Values estimated by a neural network for known or invented materials (not first-principles results):

At the ML-r2SCAN level, Bi1 Cd2 O6 V1 [Pna21, orthorhombic] (absolute temperature 300 K) shows an isotopically pure lattice thermal conductivity of 1.14 W/(m K).

At the ML-r2SCAN level, Ca1 N2 Si2 Zr2 [P21/m, monoclinic] shows a phonon-limited resistivity at 300 K of 32.5 μΩ cm.

According to ML-HSE06 on a learned potential's paths, Cr vacancy migration in Cr1 H2 O10 P3 [Pmm2, orthorhombic] (ion charge: 2, path: the easiest) has a migration barrier of 2.79 eV.

According to ML-r2SCAN, the (30-2) surface of LaAlGe2O7 [P21/c] (from the bulk band edges) has an ionization energy of 7.48 eV.

According to ML-r2SCAN, Cs1 Cu1 Nb4 O20 Pb4 Ta2 [Pm, monoclinic] has a predicted band gap of 0.92 eV.

According to ML-r2SCAN, Al8 Hf2 In1 Zn1 [Pmmm, orthorhombic] has a bulk modulus of 103 GPa.

According to ML-r2SCAN, As2 Sn1 Sr1(001) surface [C2/c, monoclinic] has an ionization energy of 4.35 eV.

According to ML-r2SCAN+rVV10, the (2-1-11) surface of In2GeSiSe6 [P31m] has an ionization energy of 5.56 eV.

At the ML-r2SCAN+rVV10 level, Pb4 S3 Se1(001) surface [P-1, triclinic] (from the bulk band edges) shows an ionization energy of 4.60 eV.

At the ML-r2SCAN level, Ge3 Ru5 [P63/mcm, hexagonal] (remark: without LO-TO splitting) shows a top optical phonon of 299 cm-1.

According to ML-r2SCAN+U, Dy2HfTc2Ni4O16 [P312] has a hole mass of 4.8 m_e.

At the ML-r2SCAN+rVV10 level, Eu7 Fr14 I48 Na8 Rb2 Yb1 [Fm-3m, cubic] shows a predicted band gap of 0.00 eV.

At the ML-r2SCAN with HSE06 band edges level, the V3Ir/cadmium selenide (0001) interface (remark: this method failed a lab check) shows an electron barrier of -0.45 eV.

At the ML-r2SCAN level, Mg1 N2 [R-3m, rhombohedral] shows a bulk modulus of 97 GPa.

At the ML-HSE06 level, Zr on Sc's site in Hf12Sc14Se9N24 [C2221] (remark: further charges may be stable) shows a transition level above valence band (+1/0) of 1.46 eV.

According to ML-r2SCAN, Te2 Th1 [Pnma, orthorhombic] (absolute temperature 300 K) has an isotopically pure lattice thermal conductivity of 1.37 W/(m K).

According to ML-r2SCAN, Mg14CoAu [P-6m2] has a predicted band gap of 0.00 eV.

According to ML-r2SCAN+rVV10, the RbHoSe2(0001)/tantalum diboride (0001) interface, fit 2 (remark: this method failed a lab check) has a work of separation of 0.49 J/m².

At the ML-r2SCAN+rVV10 level, La1 O1 Sn1 Te2 [P4/nmm, tetragonal] shows an energy of formation of -1.71 eV/atom.

According to ML-r2SCAN, As2 Cd2 Ho1 Lu1 S2 [P1, triclinic] (temperature: 300) has a mean lattice thermal conductivity with one isotope of each element at 300 K by the Boltzmann equation in r2SCAN of 2.05 W/(m K).

At the ML-HSE06 level, Ba1 Hf1 Pb1 S6 Ti1 [P21/m, monoclinic] shows a predicted band gap of 1.41 eV.

At the ML-r2SCAN with HSE06 band edges level, Pm on Sr's site in SrSnO3 [I4/mcm] (in the growth that favours it most) (remark: further charges may be stable) shows a formation energy with Fermi level in mid gap of -1.15 eV.

At the ML-r2SCAN level, Ge1 Nd3 Os4 Si12(211) surface [Imm2, orthorhombic] shows a surface energy of 1.49 J/m2.

At the ML-r2SCAN level, Ba3 In1 Sb4 Sc1(10-11) surface [P63/m, hexagonal] shows a surface energy of 0.51 J/m2.

According to ML-r2SCAN, C2 Cr1 Sc1(10-10) surface [P63/mmc, hexagonal] has a work function of 3.46 eV.

At the ML-r2SCAN level, Ga4 O15 Ra6 Y2(111) surface [P2/c, monoclinic] shows an ionization energy of 4.03 eV.

At the ML-r2SCAN level, the (131) surface of FeCo7Ir3Pt21 [Cmmm] shows a surface energy of 1.96 J/m2.

At the ML-r2SCAN level, amorphous Hf0.89Ti0.11Ox (remark: a learned potential made the glass) shows a static dielectric constant of 20.0.

At the ML model of the study of adsorption in HSE06 (starting from r2SCAN's structures) level, Cu3 O2 Tl1(211) surface [F-43m, cubic] shows an adsorption energy of OH by HSE06 of 0.41 eV.

According to ML-r2SCAN, Ag1 Ce2 Ru2(201) surface [P4/mbm, tetragonal] has a work function of 3.12 eV.

According to ML-r2SCAN+rVV10, Al13 Ga3 Rb2 Sn1 Te26(110) surface [P21/c, monoclinic] has a surface energy of 0.36 J/m2.

At the ML-r2SCAN+U on a learned potential's paths level, migration of the O interstitial in Cr1 In2 O6 Sc1 [R3, rhombohedral] (path: the easiest) shows a migration barrier of 1.17 eV.